Task: estimate the ML-r2SCAN meta-GGA result for rhombohedral Hf8C4N in R-3m, No. 166.
Answer: C11 374 GPa

Task: estimate the ML-r²SCAN+rVV10 shifted to the HSE06 gap result for monoclinic YLiRb6H3Cl7 in C2/c, No. 15.
Answer: refractive index in the long-wavelength limit 1.61

Q: What does ML-r2SCAN meta-GGA give for Hf2Cu7 in C2/m?
A: The absorption cross section per particle volume (C_abs/V) for a small sphere immersed in water, 700 to 1350 nm is 4.37 μm²/μm³.

Q: What does ML-r2SCAN meta-GGA give for orthorhombic Mg5Ca9SrGe2O19 in Pmm2, No. 25?
A: The average ħω_LO is 63.6 meV.

Q: What does ML-r2SCAN meta-GGA give for tetragonal SnNi6Fe2Cd3S11 in P-4m2, No. 115?
A: The DOS-weighted average phonon frequency ω_av is 206 cm^-1.

Q: What does ML-r2SCAN meta-GGA give for cubic Cu2Zr4C in Fd-3m, No. 227?
A: The spectral position of the reflectivity minimum is 478 nm.

Q: What does ML-r²SCAN+rVV10 give for orthorhombic CaBa2Sb2 in Pnma, No. 62?
A: The c-axis hole effective mass is 1.20 m0.

Q: What does ML-r²SCAN+rVV10 give for Im-3m W(110) on Pm-3m LaPb3(111)?
A: The shortest nearest-neighbour distance across the interface is 2.85 Å.

Task: estimate the ML-r2SCAN meta-GGA result for triclinic TiAl2Si2W3Se in P1, No. 1.
Answer: Poisson ratio 0.259

Q: What does ML-r2SCAN meta-GGA give for orthorhombic Ag3IrSr in Cmcm, No. 63?
A: The ρλ is 20.8 ×10⁻¹⁶ Ω m².

Q: What does ML-r²SCAN shifted to the HSE06 gap give for orthorhombic ScMg2NaF8 in Cmmm, No. 65?
A: The lowest photon energy with direct absorption coefficient α_dir ≥ 1 μm⁻¹ is 9.12 eV.

Task: estimate the ML-r²SCAN+U shifted to the HSE06 gap result for monoclinic Mo2Ca3Si4O14 in C2/c, No. 15.
Answer: double refraction at long wavelengths 0.035